# Machine-learning estimates for materials that may not exist (not calculations)

Q: What does ML-r2SCAN+U and HSE06 give for Na2CuBr4 in #55?
A: The total (electronic + ionic) dielectric constant is 8.

Q: What does ML-r2SCAN meta-GGA give for Zr2Ir2SbAs in #6?
A: The predicted VBM–CBM gap is 1.0 eV.

Task: estimate the ML-HSE06 hybrid DFT result for LiLuO2 in #166 (remark: without LO-TO splitting).
Answer: highest-frequency Γ mode without LO–TO splitting 559 1/cm

Task: estimate the ML-r2SCAN meta-GGA result for amorphous SiO2/HfO2 with an oxide layer of 50% In and 50% Th (remark: a learned potential made the glass; this method failed a lab check; the HfO2 is largely crystalline).
Answer: ΔVth -0.21 V

Task: estimate the ML-r2SCAN meta-GGA result for the (201) face of Rb2VO2(AsO4) in #12 (from the bulk band edges).
Answer: ionization energy 6.6 eV

Q: What does ML-HSE06 hybrid DFT give for Sr3Eu2Ag6F20 in C2/m?
A: The predicted VBM–CBM gap is 0.0 eV.

Task: estimate the ML-r2SCAN meta-GGA result for a stack with a mixed oxide of tantalum (75%) and cerium (25%) between amorphous SiO2 and amorphous HfO2 (remark: a learned potential made the glass; this method failed a lab check; the HfO2 is largely crystalline).
Answer: ΔVth -0.38 V

Task: estimate the ML-r2SCAN meta-GGA result for ThIr3In2 in #191.
Answer: formation energy from the elements -0.5 eV/atom

Q: What does ML-r2SCAN+U give for Cd7Ni12WO32 in Pbcm?
A: The shear modulus is 59 GPa.

Task: estimate the ML-r2SCAN, quasi-harmonic to first order result for La2HoTl3Au8 in #6.
Answer: r2SCAN-calculated average linear thermal expansivity at T = 300 K 18 ×10⁻⁶ K⁻¹

Q: What does ML-r2SCAN+rVV10 give for amorphous Ga50Si6Te30S14 (remark: a learned potential made the glass)?
A: The modulus of elasticity is 47 GPa.

Task: estimate the ML-r2SCAN with HSE06 band edges result for HfGe2 in contact with GaN(10-10) (remark: this method failed a lab check).
Answer: n-type Schottky barrier height 0.6 eV

Q: What does ML-r2SCAN meta-GGA give for Li2LaPt3 in #191?
A: The formation energy from the elements is -0.9 eV/atom.

Q: What does ML-r2SCAN+U give for the CrGaGeF6 (101) surface in #52 (from the bulk band edges)?
A: The ionization energy is 5.9 eV.

Q: What does ML-r2SCAN+rVV10 give for Si-ended A15-type Mo3Si(110) covered by Ga(010) (remark: this method failed a lab check)?
A: The work of separation is 2.5 J/m2.

Q: What does ML-r2SCAN meta-GGA give for Fe3Au4 in #139?
A: The formation energy from the elements is 0.0 eV/atom.

Q: What does ML-r2SCAN meta-GGA give for amorphous Zr64Y20Al16 oxide (remark: a learned potential made the glass)?
A: The static k value is 21.

Q: What does an ML model of a dielectric-dependent hybrid+SOC give for β-Al0.75In0.25GaO3/β-Al0.5Ga1.5O3 on β-Al1.5In0.5O3(−201) (remark: this method failed a lab check)?
A: The conduction band lineup (β-Al0.5Ga1.5O3 measured from β-Al0.75In0.25GaO3) is -0.2 eV.

Q: What does ML-r2SCANh give for Al2Ge2O7 in #1?
A: The total (electronic + ionic) dielectric constant is 8.

Task: estimate the ML-HSE06 hybrid DFT result for Sr2CuHfTe5 in #36.
Answer: predicted VBM–CBM gap 0.0 eV

Task: estimate the ML-r2SCAN meta-GGA result for amorphous Fe59B35Nb6 (remark: a learned potential made the glass).
Answer: material density 7.2 g/cc

Q: What does ML-r2SCAN meta-GGA give for RaRu2O6 in #162 (remark: without LO-TO splitting)?
A: The highest-frequency Γ mode without LO–TO splitting is 653 1/cm.

Q: What does ML-r2SCAN meta-GGA give for Cs3Mg6Cd3In3CoTe11 in #63?
A: The effective mass (holes) is 1.6 m₀.

Q: What does an ML model of a dielectric-dependent hybrid+SOC give for the PbTiO3/Y0.5La0.5ScO3 interface, (001) orientation, at the in-plane lattice constant of NdScO3 (remark: this method failed a lab check)?
A: The valence band lineup (PbTiO3 measured from La0.5Y0.5ScO3) is 1.1 eV.